These calculated values have been blurred a little, so none is exact

compound & symmetry & case & functional & remark & result \\
\hline
4H-CSi & P6$_{3}$mc & nearest-neighbor $\mathrm{N_{i}}$–$\mathrm{P_{Si}}$ pair & approximate hybrid DFT (HSE06) & N_i can rearrange into a lower defect & E$_{b}$ (positive if bound) for Fermi level at the valence band maximum -0.27 eV \\
alpha-quartz O$_{2}$Si & - & nearest-neighbor $\mathrm{K_{i}}$–$\mathrm{Zr_{Si}}$ pair & approximate hybrid DFT (HSE06) & the host may rearrange around Zr_Si–K_i(-1); Zr_Si–K_i(-1) may not be converged; the host may rearrange around K_i(-1) & E$_{b}$ (positive if bound) for $\mathrm{Zr_{Si}}^{0}$ + $\mathrm{K_{i}}^{-1}$ -> ($\mathrm{Zr_{Si}}$-$\mathrm{K_{i}}$)$^{-1}$ 0.59 eV \\
monoclinic O$_{2}$Zr & P2$_{1}$/c & nearest-neighbor $\mathrm{Ga_{Zr}}$–$\mathrm{F_{O}}$ pair & approximate hybrid DFT (HSE06) & - & (+1/0) level's depth below the conduction band minimum 4.3 eV \\
Si & - & nearest-neighbor $\mathrm{O_{i}}$–$\mathrm{B_{Si}}$ pair & approximate hybrid DFT (HSE06) & - & E$_{b}$ (positive if bound) for neutral defects -0.11 eV \\
O$_{3}$Y$_{2}$ & Ia$\bar{3}$ & interstitial ruthenium diffusion, bixbyite, doubly positive & approximate DFT (r2SCAN) & At the highest saddle the closed shell isn't the lowest electronic state; If the spin changes on the way, to 2 unpaired electrons, the barrier in r2SCAN could be as low as 3.00 eV; If the spin changes on the way, to 2 unpaired electrons, the barrier in HSE06 could be as low as 3.08 eV; If the spin changes on the way, to 4 unpaired electrons, the barrier in r2SCAN in the smaller cell could be as low as 3.35 eV & migration barrier for 3D diffusion 4.13 eV \\
HfO$_{4}$Zr & Pc & nearest-neighbor $\mathrm{W_{Hf}}$–$\mathrm{Al_{Zr}}$ pair, ordered alloy phase & approximate hybrid DFT (HSE06) & - & E$_{b}$ (positive if bound) for $\mathrm{Al_{Zr}}^{-1}$ + $\mathrm{W_{Hf}}^{-1}$ -> ($\mathrm{Al_{Zr}}$-$\mathrm{W_{Hf}}$)$^{-2}$ 0 eV \\
h-BN & - & nearest-neighbor $\mathrm{V_{N}}$–$\mathrm{V_{B}}$ pair & approximate hybrid DFT (HSE06) & the host may rearrange around v_B–v_N(+1) & (+1/0) level's depth below the conduction band minimum 5.29 eV \\
theta-Al$_{2}$O$_{3}$ & - & nearest-neighbor $\mathrm{N_{O}}$–$\mathrm{N_{O}}$ pair & approximate hybrid DFT (HSE06) & - & E$_{b}$ (positive if bound) for Fermi level at the valence band maximum 1.64 eV \\